According to ML-DFT-r2SCAN, SmGa4In(001) surface [I4/m] has a surface energy γ of 0.72 J/m².